Estimates for ideal, clean interfaces

rhombohedral LaAlO3(10-14)/Sr3P2O8(01-12) stack / ML-predicted r2SCAN+rVV10 / work of separation per unit area 1.2 J m⁻²
Co2Al9(001)/BaZrO3(100) stack / ML-predicted r2SCAN+rVV10 (remark: this method failed a lab check: work of separation) / work of separation per unit area 1.8 J m⁻²